Machine-learning estimates, not calculations

ferroelectric orthorhombic HfO$_{2}$, (O$_\text{i}$ + As$_\text{O}$) complex / ML-estimated HSE06 (remark: shallow levels aren't counted) / transition level above valence band (+5/+3) 1.38 eV
zinc-blende BN, (Sr$_\text{B}$ + Mg$_\text{B}$) complex / estimated HSE06 (remark: shallow levels aren't counted) / transition level above valence band (-1/-2) 2.9 eV
AlN, (Sn$_\text{Al}$ + Ga$_\text{Al}$) complex / surrogate HSE06 (remark: shallow levels aren't counted) / transition level above valence band (+1/-1) 4.49 eV
cubic O$_{3}$Sc$_{2}$, (H$_\text{i}$ + Zn$_\text{Sc}$) complex / surrogate HSE06 (remark: shallow levels aren't counted) / transition level above valence band (+1/0) 0.74 eV
β-Si3N4 [P63/m], interstitial H next to interstitial vanadium (V, which isn't a vacancy) / estimated HSE06 (remark: shallow levels aren't counted) / transition level above valence band (+2/+1) 1.4 eV
sinoite (N$_{2}$OSi$_{2}$), (Ti$_\text{Si}$ + Nb$_\text{Si}$) complex / ML-predicted HSE06 (remark: shallow levels aren't counted) / transition level above valence band (-2/-3) 6.54 eV
monoclinic O$_{2}$Zr, (H$_\text{i}$ + B$_\text{Zr}$) complex / ML-estimated HSE06 (remark: shallow levels aren't counted) / transition level above valence band (+2/+1) 0.57 eV
rhombohedral AlLaO$_{3}$, (Y$_\text{Al}$ + Ta$_\text{La}$) complex / ML-estimated HSE06 (remark: shallow levels aren't counted) / transition level above valence band (-1/-2) 5.18 eV
bixbyite In2O3 [Ia-3], Ba on In's site next to interstitial F / surrogate HSE06 (remark: shallow levels aren't counted) / transition level above valence band (-1/-2) 1.42 eV
hexagonal GeO$_{2}$, (Cr$_\text{i}$ + Na$_\text{Ge}$) complex / surrogate HSE06 (remark: shallow levels aren't counted) / transition level above valence band (-1/-2) 3.85 eV
beta-Ga2O3 [C2/m], Ta on Ga's site next to interstitial H / estimated HSE06 (remark: shallow levels aren't counted) / transition level above valence band (+2/+1) 3.34 eV
CaF2 [Fm-3m], Na on Ca's site next to interstitial Cr / ML-HSE06 (remark: shallow levels aren't counted) / transition level above valence band (-1/-2) 9.19 eV